| Crystal | Space group | Method | Bulk modulus (K) [GPa] |
|---|---|---|---|
| tetragonal GaAl4IrLa | No. 123 | ML-r²SCAN | 95 |